Estimates, from a fitted model

Each compound, then its ML-estimated C_11 [gigapascals]
ZnBrF = 75
AgSi = 138
Sc3Se2 = 141
TeSe2 (P41212) = 26.4
Ga5Sb3AsP = 107
N0.03C0.97 = 515
CsTaBrCl5 = 16.6
Er0.5Na1.5CdSn = 61
Co2.47Sr3.53 = 34.7
Mn0.75S0.25 = 140
CrAl2 = 185
Ba6Sb2TeRu3Se14 = 68
Sr3Dy4O9 = 202
Mg0.97Mn0.03O2H2 = 158
Li0.069Ca0.077Al1.9Fe2.925Cu0.0041Si3O12 (Ia-3d) = 303
Mn2.43Ti0.047Fe0.423Ca0.12Al1.98Si3Se12 (Ia-3d) = 68
TcGe (P63mc) = 311
Fe0.45Ti0.55 = 267
CeO4Bi12 = 93
CrCoCu (Fm-3m) = 224
RbScMo2O8 = 76
In0.95Ga0.05P = 99
BaSb12Pt4 = 151
Ga0.96In0.04 = 87
Y0.85Tm0.15Ni2B2C = 287
CaMg(GeO3)2 = 202
Nd3Cr2GaSe3O18 = 173
Tl3SbSe3 = 30.5